Mg3I2O8 (space group Cmce), Mg vacancy diffusion, ion charge: 2, path: the easiest
functional: ML-HSE06 on a learned potential's paths
migration energy: 1.27 eV

MgSc2WO4N2 (space group P1), O vacancy diffusion, ion charge: -2, path: the easiest
functional: ML-r2SCAN on a learned potential's paths
migration energy: 1.10 eV

RuV2O5 (space group C2/c), O migration by the vacancy mechanism, path: the easiest
functional: ML-r2SCAN+U on a learned potential's paths
migration energy: 1.15 eV

La4In9Ga3Pt3Rh (space group C2), Ga vacancy diffusion, path: the easiest
functional: ML-r2SCAN on a learned potential's paths
migration energy: 1.60 eV

Sr2NiZn3 (space group Pmm2), Zn vacancy diffusion, path: the easiest
functional: ML-r2SCAN on a learned potential's paths
migration energy: 0.70 eV

Mo5As4 (space group I4/m), Mo migration by the interstitial mechanism, path: the easiest
functional: ML-r2SCAN on a learned potential's paths
migration energy: 0.70 eV

Sr2PdO4 (space group I4/mmm), Sr vacancy diffusion, ion charge: 2, path: the easiest
functional: ML-r2SCAN on a learned potential's paths
migration energy: 1.55 eV

CuGeO3 (space group R-3), Cu vacancy diffusion, ion charge: 2, path: the easiest
functional: ML-HSE06 on a learned potential's paths
migration energy: 1.92 eV

Ti4Pt3N2O18 (space group P-3), Pt vacancy diffusion, ion charge: 2, path: the easiest
functional: ML-HSE06 on a learned potential's paths
migration energy: 2.57 eV

K2RuO4 (space group Pnma), Ru vacancy diffusion, ion charge: 3, path: the easiest
functional: ML-r2SCAN on a learned potential's paths
migration energy: 1.45 eV

Zn (space group Fd-3m), Zn migration by the vacancy mechanism, path: the easiest
functional: ML-r2SCAN on a learned potential's paths
migration energy: 0.15 eV

Hf3Ti22TeSe8 (space group Cm), Se vacancy diffusion, path: the easiest
functional: ML-r2SCAN on a learned potential's paths
migration energy: 2.14 eV